Cu$_{2}$CdSiTeSe$_{3}$ (Cm, no. 8), $\mathrm{Li_{Cd}}$ by ML-r2SCAN with HSE06 band edges (remark: further charges may be stable) → (−1/0) thermodynamic transition level below the conduction band edge 1.31 eV
Hg2Ge2AsP3 (C2), Li on Hg's site by ML-r2SCAN with HSE06 band edges (remark: further charges may be stable) → (−1/0) thermodynamic transition level below the conduction band edge 0.46 eV
Cu$_{3}$NbSe$_{4}$ (P$\bar{4}$3m, no. 215), $\mathrm{Nb_{Cu}}$ by ML-HSE (remark: further charges may be stable) → (−1/0) thermodynamic transition level below the conduction band edge 0.37 eV
Mg$_{2}$BiTaO$_{6}$ (I4/m, no. 87), $\mathrm{Ta_{Bi}}$ by ML-HSE (remark: further charges may be stable) → (−1/0) thermodynamic transition level below the conduction band edge 0.52 eV
HfSnO$_{4}$ (Cmmm, no. 65), $\mathrm{N_{O}}$ by ML-HSE (remark: further charges may be stable) → (−1/0) thermodynamic transition level below the conduction band edge 1.76 eV
ZnO (P2/c), O vacancy by ML-DD-RSH-CAM (remark: further charges may be stable) → (−1/0) thermodynamic transition level below the conduction band edge 0.02 eV
AgZn$_{2}$TlTe$_{4}$ (Pbcn, no. 60), $\mathrm{V_{Zn}}$ by ML-r2SCAN+rVV10 with HSE06 band edges (remark: further charges may be stable) → (−1/0) thermodynamic transition level below the conduction band edge 0.80 eV
YBi$_{3}$Se$_{6}$ (P2$_{1}$/m, no. 11), $\mathrm{La_{Y}}$ by ML-HSE (remark: further charges may be stable) → (−1/0) thermodynamic transition level below the conduction band edge 0.02 eV
Zn$_{3}$SeS$_{2}$ (Cc, no. 9), $\mathrm{N_{S}}$ by ML-r2SCAN with HSE06 band edges (remark: further charges may be stable) → (−1/0) thermodynamic transition level below the conduction band edge 2.81 eV
ZnHfN$_{2}$ (R$\bar{3}$m, no. 166), $\mathrm{N_{i}}$ by ML-HSE (remark: further charges may be stable) → (−1/0) thermodynamic transition level below the conduction band edge 1.70 eV
K2Te (Fm-3m), Sb on Te's site by ML-HSE (remark: further charges may be stable) → (−1/0) thermodynamic transition level below the conduction band edge 0.97 eV
Mg$_{2}$ZnSe$_{2}$S (Cmc2$_{1}$, no. 36), $\mathrm{V_{Se}}$ by ML-HSE (remark: further charges may be stable) → (−1/0) thermodynamic transition level below the conduction band edge 0.03 eV
Li$_{3}$Al$_{2}$GaS$_{6}$ (Pbca, no. 61), $\mathrm{Li_{Ga}}$ by ML-DD-RSH-CAM (remark: further charges may be stable) → (−1/0) thermodynamic transition level below the conduction band edge 3.25 eV
NaSr3SiS3 (I-43m), P on Si's site by ML-r2SCAN with HSE06 band edges (remark: further charges may be stable) → (−1/0) thermodynamic transition level below the conduction band edge 0.43 eV
Zn$_{2}$SnSiAs$_{4}$ (I$\bar{4}$, no. 82), $\mathrm{C_{As}}$ by ML-DD-RSH-CAM (remark: further charges may be stable) → (−1/0) thermodynamic transition level below the conduction band edge 1.40 eV
BaSiO$_{3}$ (P$\bar{1}$, no. 2), $\mathrm{S_{O}}$ by ML-HSE (remark: further charges may be stable) → (−1/0) thermodynamic transition level below the conduction band edge 0.62 eV
beryllium mercury telluride BeHgTe2 (Cm), tellurium-on-mercury antisite by ML-DD-RSH-CAM (remark: further charges may be stable) → (−1/0) thermodynamic transition level below the conduction band edge 0.50 eV
Sr2P2TeO9 (P-1), C on O's site by ML-HSE (remark: further charges may be stable) → (−1/0) thermodynamic transition level below the conduction band edge 2.36 eV
Cu$_{2}$HgSnS$_{4}$ (I$\bar{4}$2m, no. 121), $\mathrm{V_{Cu}}$ by ML-DD-RSH-CAM (remark: further charges may be stable) → (−1/0) thermodynamic transition level below the conduction band edge 0.73 eV
LiTl$_{2}$AsP$_{2}$ (I$\bar{4}$m2, no. 119), $\mathrm{V_{Li}}$ by ML-HSE (remark: further charges may be stable) → (−1/0) thermodynamic transition level below the conduction band edge 0.55 eV
Ag$_{2}$ZnGeTe$_{4}$ (I$\bar{4}$, no. 82), $\mathrm{V_{Zn}}$ by ML-HSE (remark: further charges may be stable) → (−1/0) thermodynamic transition level below the conduction band edge 0.78 eV
ZrAgIn (F$\bar{4}$3m, no. 216), $\mathrm{V_{Zr}}$ by ML-r2SCAN with HSE06 band edges (remark: further charges may be stable) → (−1/0) thermodynamic transition level below the conduction band edge 0.20 eV
La$_{2}$O$_{2}$(O$_{2}$) (C2/m, no. 12), $\mathrm{Fe_{O}}$ by ML-r2SCAN with HSE06 band edges (remark: further charges may be stable) → (−1/0) thermodynamic transition level below the conduction band edge 1.71 eV
Zn$_{2}$TeSe (I$\bar{4}$2d, no. 122), $\mathrm{Li_{Zn}}$ by ML-DD-RSH-CAM (remark: further charges may be stable) → (−1/0) thermodynamic transition level below the conduction band edge 2.34 eV